Surrogate-model predictions

ML-r2SCAN+rVV10 run on film of Pt(001) on TaN(10−11) (ε-TaN structure) (remark: this method has passed no lab check, and failed one on pairs that react) finished: W_sep = 4.11 J m⁻²
ML-r2SCAN+rVV10 run on hexagonal TaSi2(10-10) with a B1 LaBi(100) overlayer finished: W_sep = 1.81 J m⁻²
ML-r2SCAN+rVV10 run on film of Be(0001) on NbC(110) (rock salt structure) (remark: this method has passed no lab check, and failed one on pairs that react) finished: W_sep = 3.77 J m⁻²
ML-r2SCAN+rVV10 run on TiO2(101) (P4_2/mnm) with a face-centered cubic Pb(111) overlayer (remark: this method failed a lab check: work of separation) finished: W_sep = 0.52 J m⁻²
ML-r2SCAN+rVV10 run on γ-Ni(110) with an orthorhombic ScGe(001) overlayer finished: W_sep = 3.32 J m⁻²
ML-r2SCAN+rVV10 run on P4/mbm Ta3B2(110) on P3121 Se(10-10) (remark: this method failed a lab check: work of separation) finished: W_sep = 3.96 J m⁻²
ML-r2SCAN+rVV10 run on B3 AlSb(110) with a SiO2(100) (P4_12_12) overlayer finished: W_sep = 1.76 J m⁻²
ML-r2SCAN+rVV10 run on film of Zr(0001) on LiGaO2(100) (β-NaFeO2 structure) (remark: this method failed a lab check: a work of adhesion's change between two substrates) finished: W_sep = 2.76 J m⁻²
ML-r2SCAN+rVV10 run on t-ZrO2(001) with a rhombohedral RbSmO2(0001) overlayer finished: W_sep = 0.33 J m⁻²
ML-r2SCAN+rVV10 run on tetragonal ZnCN2(110) with a face-centered cubic Al(110) overlayer (remark: this method failed a lab check: work of separation) finished: W_sep = 0.7 J m⁻²
ML-r2SCAN+rVV10 run on P6/mmm CoSn(0001) on F-43m CdTe(111)A (remark: this method failed a lab check: work of separation) finished: W_sep = 1.52 J m⁻²
ML-r2SCAN+rVV10 run on orthorhombic IrSi(101) with a delafossite PtCoO2(0001) overlayer finished: W_sep = 5.42 J m⁻²